Estimates for ideal, clean interfaces

1. AlSb(100) (F-43m)/OsSb2(010) (Pnnm): ML-predicted r2SCAN+rVV10 work of separation 1.5 J/m²
2. Mo3Ga(110) (Pm-3n)/Ta2Se(001) (P4/nmm): ML-predicted r2SCAN+rVV10 work of separation 1.72 J/m²